Calculated results with some random noise added

formula  symmetry  case  theory  remark  binding energy at E_F = the conduction band's bottom [eV]
monoclinic HfO2  P21/c  single Zr atom replacing Hf in the first coordination shell of the F interstitial  approximate HSE06  Zr_Hf–F_i can rearrange into a lower defect; F_i can rearrange into a lower defect  0.1